| compound | space group | system | method | remark | result |
|---|---|---|---|---|---|
| (In2O3)0.566(SiO2)0.361(Ga2O3)0.074 glass | - | - | ML-r2SCAN | a learned potential made the glass | low-frequency dielectric constant 12.8 |
| Ga3InN4 | Cm, no. 8 | absolute temperature 300 K | ML-r2SCAN | - | κL (isotopically pure) 91 W/(m K) |
| ThB2O5 | P42/mcm, no. 132 | - | ML-r2SCAN | - | predicted VBM–CBM gap 4.94 eV |
| La5Cu (101) surface | C2/m, no. 12 | - | ML-r2SCAN | - | E_vac − EF 2.95 eV |
| Ta5Sb4 on 4H-SiC(0001) | - | - | ML-r2SCAN | - | interface energy per unit area 1.88 J m⁻² |
| interface of In0.3125Al0.5Ga0.1875As with AlAs1−xSbx (x = 0.3125), strained to InP (001) | - | - | ML-HSE06 + spin-orbit coupling | this method failed a lab check | conduction-band edge of AlAs0.6875Sb0.3125 above that of In0.3125Al0.5Ga0.1875As 0.23 eV |
| Li2Ni2Si2O9 | Pbcn, no. 60 | neutral oxygen vacancy, in the oxygen-rich limit | ML-r2SCAN+U | - | formation energy E_f 0.79 eV |
| Al5P3Te3 | Cc, no. 9 | cobalt-on-aluminum substitution | an ML model of the study of a defect (r2SCAN, against HSE06's band edges) | further charges may be stable | E_f(defect) at EF = (EV + EC)/2 for the most favorable chemical potentials 1.40 eV |
| CaPdAu2 | P4/mmm | - | ML-r2SCAN | - | intraband plasma frequency 4.77 eV |
| Zr21Sc3Al8Ag4 | Cm, no. 8 | - | ML-r2SCAN+rVV10 | - | incompressibility 103 GPa |
| Ca4Ga2H6N3 | P4/mmm, no. 123 | - | ML-r2SCAN | - | ΔHf -0.68 eV atom⁻¹ |
| güggenite (Cu2MgO3) | - | - | ML-r2SCAN+U | - | predicted VBM–CBM gap 1.81 eV |
| NaScO2 | F-43m, no. 216 | temperature: 300 | ML-r2SCAN | - | lattice contribution to the thermal conductivity at 300 K (directional average, single isotope per element, r2SCAN + BTE) 15.5 W/(m K) |
| SrNiGe3 | Cmmm | Ge migration by the interstitial mechanism, path: the easiest | ML-r2SCAN on a learned potential's paths | - | diffusion barrier 0.30 eV |
| BaLaCuTe3 | Pnma, no. 62 | - | ML-r2SCAN | - | predicted VBM–CBM gap 1.01 eV |
| Pb14H32I4P2Se2 | P-1, no. 2 | - | ML-r2SCAN+rVV10 | - | predicted VBM–CBM gap 2.00 eV |